Estimates only: a machine-learned model predicted what each named method would give, and no value below is a calculation or measurement. Some random noise has been added.

Property: dopant segregation energy (positive if the dopant prefers the semiconductor interior to every interface site); system: one Ru atom in an interstitial position at the plane of contact between Sc<sub>5</sub>Si<sub>3</sub> and SiGe (001) (remark: an idealized interface); ML-r²SCAN value: -2.8 eV.
Next is the Ti interstitial at the junction of VGe<sub>2</sub> and Si (001) (remark: an idealized interface), where ML-r²SCAN puts the segregation energy (minimum dopant energy over interface sites minus its energy within the semiconductor) at -1.6 eV.
Result for the Nb_i defect at the boundary between Si (111) and a film of Ni<sub>3</sub>Ge (remark: an idealized interface), ML-r²SCAN level, segregation energy: about -1.04 eV.
The ML-r²SCAN number for the best-site segregation energy of Hf at an interstitial site where CoSi meets Ge (111) (remark: an idealized interface) is -2.5 eV.
Density functional theory with ML-r²SCAN puts the segregation energy per dopant atom for P on the Ge sublattice in the interfacial region of NiSi/Ge (110) (remark: an idealized interface) at -1.40 eV.
For a substitutional In atom at the interface between amorphous Ga<sub>0.7</sub>La<sub>0.3</sub>O<sub>1.5</sub> and Si (001) (remark: an idealized interface; a learned potential made the glass), we find the ML-r²SCAN segregation energy (dopant energy at the best interface site minus that inside the semiconductor) to be 0.0 eV.
